## Mg4TiO5 [P1]
ML-r²SCAN+U results
predicted bandgap: 1.4 eV